Estimated by a model fitted to DFT

quartz (SiO2) (space group P3_221), N–Ca defect pair (N_O–Ca_Si) | ML-predicted hybrid DFT (HSE06) (remark: shallow levels aren't counted) | (-/0) defect level above the top of the valence band 3.13 eV
alpha-Al2O3, H–Na defect pair (H_i–Na_Al) | surrogate hybrid DFT (HSE06) (remark: shallow levels aren't counted) | (0/+) defect level above the top of the valence band 0.89 eV